To the reader: each result here is what a machine-learned model estimates the named functional would give, not a calculation or measurement. Some random noise has been added.

The surrogate HSE06 value of the defect-pair binding energy for Cu substituting for Ga with N on the As sublattice as its nearest neighbour in GaAs (F-43m) (remark: all defects neutral) is about 0.3 eV.
Within surrogate r2SCAN+rVV10, the relaxed adhesion energy (work per area to split the interface, minimized over which surface keeps the impurity) for the NiAl(110)/MoB(110) (α-MoB structure) interface with P at 6.3 atoms per nm² (remark: this method has passed no lab check, and failed one on pairs that react) comes to about 2.21 J/m2.
For the relaxed work of separation (cost per unit area of detaching the film, with the impurity on the more favourable face) for Rh(001)/Ga2O3(100) (β-gallia structure) with an amount of S equivalent to 1/4 ML between film and substrate (remark: this method failed a lab check: a work of adhesion's change between two substrates), the surrogate r2SCAN+rVV10 value is 0.63 J/m2.
The table lists the surrogate r2SCAN segregation energy per atom (most stable interface position minus a position inside the semiconductor) for a single Ni interstitial at the interface between La5Si3 and Ge(001) (remark: an idealized interface) as about -2.2 eV.
The surrogate r2SCAN+rVV10 result for the relaxed work of separation of MoO3(100) (molybdite structure) coated with Cu(111), with 3.5 atoms/nm² of B at the boundary (remark: this method failed a lab check: a work of adhesion's change between two substrates) is about 1.54 J/m2.
Question: For an interface holding B at 1/4 monolayer coverage between TiN(001) and MgTiO3(10-14) (ilmenite structure) (remark: this method failed a lab check: a work of adhesion's change between two substrates), what is the relaxed separation work (lower of the values for leaving the impurity on the film or on the substrate) in surrogate r2SCAN+rVV10? Answer: 1.2 J/m2.
The entry for a substitutional Mg atom at an interface site in the Ti2Pd/Si(110) stack (remark: an idealized interface) records the surrogate r2SCAN interfacial dopant segregation energy as -3.3 eV.
Result for Rh(111) on Ti-ended 312 MAX-type Ti3SiC2(0001) with 8.8 atoms/nm² of N where the two meet (remark: not checked against measurements), surrogate r2SCAN level, relaxed adhesion energy (work per area to split the interface, minimized over which surface keeps the impurity): about 2.6 J/m².
For Cr3Ge on Ge(111) with an extra Na atom between lattice sites at the interface (remark: an idealized interface), surrogate r2SCAN gives the dopant segregation energy as -1.65 eV.
For Pd(111) bonded to monoclinic tungsten trioxide-type WO3(010) with Al at 1/4 monolayer coverage in between (remark: this method failed a lab check: a work of adhesion's change between two substrates), the relaxed separation work expected from surrogate r2SCAN+rVV10 is 1.19 J/m².
Estimated neutral-pair binding energy (positive when the pair is more stable than its separate neutral parts) for Si (Fd-3m) containing Re at a site normally held by Si and one Nb atom in place of a host Si atom as nearest neighbours (surrogate HSE06): 2.15 eV.
Modelling O on the Si sublattice next to the W interstitial in silicon with surrogate HSE06, one finds that the binding energy (drop in energy from two distant neutral defects to one neutral pair) is 2.24 eV.
When Mg on a host lattice site and the H_Ge substitutional defect side by side in Ge (remark: all defects neutral) is treated with surrogate HSE06, the pair binding energy is 1.7 eV.
The predicted cluster binding energy (isolated neutral vacancy and dopants minus the neutral cluster) for a vacancy with one Si and two As on neighbouring lattice sites in Ge, using surrogate HSE06, is 3.0 eV.
Result for the Ge_Si substitutional defect located at the Si(110)/Hf2Au boundary (remark: an idealized interface), surrogate r2SCAN level, interface segregation energy (lowest-energy interface site minus semiconductor bulk site): about -0.10 eV.
Our surrogate r2SCAN+rVV10 estimate of the work of adhesion (energy per area to part the interface into relaxed surfaces, leaving the impurity where the energy is lower) for an overlayer of Pd(111) on polar orthorhombic hafnia-type HfO2(210) with an amount of F equivalent to 1/2 ML at the buried interface (remark: this method failed a lab check: a work of adhesion's change between two substrates) is 1.5 J/m².
